Values estimated by a neural network for known or invented materials (not first-principles results):

formula  space group  theory  interband ε2 (2 eV)
TiZr5Rh6  Immm  ML-DFT (r2SCAN)  20
ThCu3Rh3Au17  P-1  ML-DFT (r2SCAN)  19
Y4AlGe4  C2/m  ML-DFT (r2SCAN)  18
Ca3Hf11NbN9  Pm  ML-DFT (r2SCAN)  13